We used a machine-learned model to estimate what the named method would give for every value below; these are not calculations or measurements. Some random noise has been added.

This section concerns interstitial H and Y occupying one Si site on neighbouring sites in SiC (P63mc), whose pairing energy (isolated neutral defects minus neutral pair, positive if bound) in ML-estimated HSE06 is 3.20 eV.
The ML-estimated r2SCAN data give the bulk-to-interface transfer energy (dopant energy at the best interface site minus that in the semiconductor) for a single Sc interstitial at the boundary between Si(001) and a film of TiAl (remark: an idealized interface) as about -3.03 eV.
Property: pair binding energy; system: the V_Si defect and the Ag-on-Si substitution side by side in ZrSiO4 (remark: all defects neutral); ML-estimated HSE06 value: 1.0 eV.
The ML-estimated r2SCAN segregation energy (minimum dopant energy over interface sites minus its energy within the semiconductor) for the NiP/Si(110) interface with the Ru_i defect (remark: an idealized interface) is -1.95 eV.
